Estimates, from a fitted model

Each compound, then its ML-estimated formation enthalpy [eV/atom]
Tl2 Tm3 = -0.44
Mo3 O7 Zn1 (P2<sub>1</sub>/c, No. 14) = -1.97
PO (phosphorus monoxide) = -1.60
Na2WO3 = -2.07
CsPb<sub>0.96</sub>K<sub>0.04</sub>F<sub>2.9</sub> (Pm-3m, No. 221) = -2.60
Ce6S4N3Cl = -2.30
Li2Ge2SiZn = -0.24
Nb<sub>1.97</sub>Si<sub>2.03</sub> = -0.64